Estimates from a network trained on simulations for known or invented materials.

| formula | space group | system | functional | remark | result |
|---|---|---|---|---|---|
| ordered ZnGeAs$_{1.5}$P$_{0.5}$ | C2 | Li$_{Zn}$ | ML-HSE06 hybrid DFT | further charges may be stable | trap level E$_{t}$ − E$_{v}$ (0/-) 0.02 eV |
| melt-quenched amorphous Co$_{61}$B$_{24}$Zr$_{15}$ | - | - | ML-r2SCAN meta-GGA | a learned potential made the glass | material density 7.83 g cm⁻³ |
| As(01$\bar{1}$2)/single-layer SnSe junction | - | - | ML-r2SCAN+rVV10 with HSE06 band edges | this method failed a lab check | n-type SBH 1.02 eV |
| Ir with Ca in solid solution (850 K) | - | - | ML-r2SCAN meta-GGA | - | free energy of solute segregation to grain boundaries -1.47 eV |
| LaAuIn$_{2}$ | I4/mmm | - | ML-r2SCAN meta-GGA | - | bare plasma frequency ω$_{pl}$ 4.53 eV |
| Fe$_{3}$NiIr$_{12}$ | P$\bar{3}$1m | - | ML-r2SCAN meta-GGA | - | bare plasma frequency ω$_{pl}$ 3.60 eV |
| Zn$_{3}$In$_{2}$O$_{6}$ | R3 | (02$\bar{2}$1)-oriented surface | ML-r2SCAN meta-GGA | - | surface energy σ 1.21 J/m² |
| Zn$_{0.3125}$Cd$_{0.25}$Mg$_{0.4375}$Se/In$_{0.6875}$Ga$_{0.3125}$As$_{0.5}$Sb$_{0.5}$ interface, (110) orientation, at the in-plane lattice constant of Hg$_{0.25}$Mg$_{0.75}$Se | - | - | ML-HSE06+SOC | this method failed a lab check | conduction band lineup (In$_{0.6875}$Ga$_{0.3125}$As$_{0.5}$Sb$_{0.5}$ measured from Zn$_{0.3125}$Cd$_{0.25}$Mg$_{0.4375}$Se) -0.31 eV |
| SrCl$_{2}$ | Fm$\bar{3}$m | - | ML-r2SCAN+rVV10 | - | m$_{e}$* 0.60 m0 |
| ZrSn$_{2}$ | Fddd | (Zr_Sn + Sn_Zr) defect complex, charge: 0 | ML-r2SCAN meta-GGA | - | formation energy of a close antisite pair 2.73 eV |
| LiSr$_{2}$O$_{3}$ | Immm | - | ML-GGA-PBEsol | - | shear modulus of elasticity 41.9 GPa |
| glassy Ga$_{13}$Te$_{87}$ | - | - | an ML model of a learned potential | - | mass density ρ$_{m}$ 5.62 g cm⁻³ |